Values estimated by a neural network for real and hypothetical materials (not first-principles results).

| formula | space group | theory | ideal solar cell efficiency for a 0.5 μm thick absorber with direct absorption only [%] |
|---|---|---|---|
| NH₄BAsO₄F | P2₁3, #198 | ML-r2SCAN shifted to the HSE06 gap | 0.0 |
| ScTeCl | Pmmn | ML-r2SCAN+rVV10 shifted to the HSE06 gap | 16.4 |
| SrGa₂I₈ | C2/m, #12 | ML-r2SCAN+rVV10 shifted to the HSE06 gap | 1.7 |
| Mg₂Ga₃FeO₈ | P3̄m1, #164 | ML-r2SCAN shifted to the HSE06 gap | 0.5 |